Compound	Symmetry	Case	Functional	Remark	Result
monoclinic Au2CdP8	P21/c, No. 14	-	ML-r2SCAN	-	CBM effective mass 0.40 m0
tetragonal Ca2CoCuN	P4/mmm, No. 123	migration of the N vacancy, path: the easiest	ML-r²SCAN on a learned potential's paths	-	Em 2.27 eV
tetragonal K7LiSi8	I-4, No. 82	-	ML-r2SCAN	-	mh 3.6 m0
Zr3Al3C5(0001) (P63/mmc)/ZrO2(111) (Fm-3m)	-	-	ML-r²SCAN+rVV10	this method failed a lab check	separation work 1.75 J/m²
cubic Ga4SbP3	P-43m, No. 215	substitutional O on the Sb site (O_{Sb}), in the growth limit that most favours this defect	ML-r²SCAN+rVV10 with HSE06 band edges	further charges may be stable	energy of defect formation with the Fermi level at the gap centre 1.92 eV
tetragonal V2ZnAs6Pt3O22	I4122, No. 98	-	ML-r2SCAN	-	shear modulus G 49 GPa
KCdAlP2	P2/m	P on K's site, in the growth that favours it most	ML-r²SCAN with HSE06 band edges	further charges may be stable	energy of defect formation with the Fermi level at the gap centre 1.79 eV
triclinic Cr4Al4O13	P1, No. 1	-	ML-r²SCAN+U	-	CBM effective mass 8.5 m0
monoclinic Sc4Ni3Rh2BrO	Cm, No. 8	-	ML-r2SCAN	-	compression modulus 103 GPa
rhombohedral YMn5Al2	R-3m, No. 166	(0001) face	ML-r2SCAN	-	surface energy per unit area 1.63 J/m²
C5H7Cl3N2O	P21/c	(11-2) surface	ML-r²SCAN+rVV10	-	surface energy per unit area 0.19 J/m²
tetragonal BeTiN2	I-42d, No. 122	(110) face	ML-r2SCAN	-	IP 5.21 eV
SiGe(001) contacted by MnSi	-	-	ML-r2SCAN	-	specific interface energy γi 2.24 J/m²
Ba2SeS	R3m	-	ML-r2SCAN	-	electronic part of the relative permittivity at the r²SCAN level 4.59
orthorhombic La2Co3	Cmce, No. 64	-	ML-r2SCAN	-	shear modulus G 16.4 GPa
K2VCl4	C2/m	-	ML-r²SCAN+U	without LO-TO splitting	highest Γ-point phonon frequency 292 cm⁻¹